formula; symmetry; system; method; work function [eV]
monoclinic Zr5Bi2; C2/c, monoclinic; (11-1) surface plane; ML-r2SCAN; 3.63